crystal & theory & remark & density [g/cm3] \\
\hline
amorphous Ge28.5Al5.8O65.7 & ML-r2SCAN+rVV10 & a learned potential made the glass & 3.58 \\
amorphous Ta20.5La5.7Nb3.9O69.8 & ML-r2SCAN+rVV10 & a learned potential made the glass & 7.01 \\
amorphous cobalt-niobium-silicon (78 at.% Co, 10 at.% Nb and 12 at.% Si) & ML-r2SCAN & a learned potential made the glass & 8.39 \\
amorphous Zn24.4Ti9In7.7Ge1.7O57.3 & ML-r2SCAN+rVV10 & a learned potential made the glass & 5.49 \\
amorphous arsenic-tellurium-selenium (18 at.% As, 52 at.% Te and 30 at.% Se) & ML-r2SCAN+rVV10 & a learned potential made the glass & 5.20 \\
amorphous gallium-germanium-silicon (46 at.% Ga, 25 at.% Ge and 29 at.% Si) & ML-r2SCAN+rVV10 & a learned potential made the glass & 4.91 \\
amorphous cobalt-silicon-boron (81 at.% Co, 12 at.% Si and 7 at.% B) & ML-r2SCAN & a learned potential made the glass & 8.16 \\
amorphous silver-arsenic-selenium (45 at.% Ag, 16 at.% As and 39 at.% Se) & ML-r2SCAN+rVV10 & a learned potential made the glass & 6.85 \\